Approximate values: calculated results with some random noise added.

Note on Ca on Ga's site next to Zn on Ga's site in wurtzite GaN (P63mc): binding energy (positive if they attract) (between neutral defects) with approximate DFT-HSE06 is about 0.15 eV.
In approximate DFT-HSE06, the binding energy (positive if they attract) (between neutral defects) associated with a N-on-S substitution paired with an O-on-S substitution (NS–OS) in 2H-WS2 (remark: N_S–O_S(0) has its parts in two layers) is about 0.21 eV.
Question: For Ge on Si's site next to interstitial C in diamond cubic Si (Fd-3m), what is the binding energy (positive if they attract) (between neutral defects) in approximate DFT-HSE06? Answer: about 0.3 eV.
This section concerns an Ag-on-Zn substitution paired with a Li-on-Zn substitution (AgZn–LiZn) in wurtzite ZnO (remark: a level of Li_Zn(0) may be missing; Li_Zn probably holds its hole too weakly here), whose binding energy (positive if they attract) (between neutral defects) in approximate DFT-HSE06 is 0.2 eV.
With exchange and correlation described by approximate DFT-HSE06, the binding energy (positive if they attract) (between neutral defects) for a Cd-on-Ga substitution paired with a Ge-on-Ga substitution (CdGa–GeGa) in wurtzite GaN is 3.19 eV.
Using approximate DFT-HSE06, we find that the binding energy (positive if they attract) (between neutral defects) for a Zr-on-In substitution paired with a F interstitial defect (Zr_In–F_i) in bixbyite In2O3 (remark: F_i can rearrange into a lower defect) is about 1.85 eV.
At the approximate DFT-HSE06 level, the binding energy (positive if they attract) (between neutral defects) for a Ti-on-In substitution paired with an O vacancy (TiIn–VO) in bixbyite In2O3 is about 0.15 eV.
With the approximate DFT-HSE06 functional, the binding energy (positive if they attract) (between neutral defects) for a La vacancy paired with a H interstitial defect (V_La–H_i) in hexagonal La2O3 (remark: the host may rearrange around v_La–H_i(0); the host may rearrange around v_La(0)) works out to about 4.30 eV.
Turning to Fe on Ga's site next to Ge on Ga's site in wurtzite GaN (P63mc), the approximate DFT-HSE06 binding energy (positive if they attract) (between neutral defects) amounts to 1.1 eV.
